| compound | space group | system | method | remark | result |
|---|---|---|---|---|---|
| Eu6As2PI2Cl | Cm | - | ML-r²SCAN | - | estimated energy band gap 0.00 eV |
| Na6CuB4O10 | #2 | - | ML-r2SCAN and HSE06 | - | optical dielectric constant 2.44 |
| AgLiTe (silver lithium telluride) | #129 | - | ML-r²SCAN | - | modulus of rigidity (G) 16.0 GPa |
| K4Mg2U3B11 (potassium magnesium uranium boride) | #69 | - | ML-r²SCAN | - | estimated energy band gap 0.00 eV |
| 1L Bi2Te3 contacted by HfSiS | - | - | ML-r2SCAN+rVV10 | - | work of adhesion W_adh for rigid separation 0.30 J/m^2 |
| AlAs/InxAl1−xAs (x = 0.6875) heterostructure, strained to InP (001) | - | - | ML-HSE06 + spin-orbit coupling | this method failed a lab check | valence band lineup (first layer measured from the second layer) -0.28 eV |
| La6V4SbO20 | Pna21 | - | ML-PBEsol+U | - | static dielectric constant κ 22.2 |
| CO2 (carbon dioxide) | #64 | (110) slab | ML-r2SCAN+rVV10 | - | surface energy γ 0.10 J/m^2 |
| C18H30O24Zn3 | C2 | (110) surface | ML-r2SCAN+rVV10 | - | valence band maximum below the vacuum level 6.49 eV |
| BiSF | #129 | S-on-F antisite, defect formation energy minimized over growth conditions | ML-r2SCAN with HSE06 band edges | further charges may be stable | ΔH_f (E_F = E_VBM + E_g/2) 1.29 eV |
| Ag3InHfO5 | Cm | - | ML-r²SCAN | - | effective mass of electrons 0.48 m₀ |
| Li2Tm2Ac2TeO10 | #4 | - | ML-r²SCAN | without LO-TO splitting | maximum zone-center phonon frequency (no LO-TO splitting) 722 cm-1 |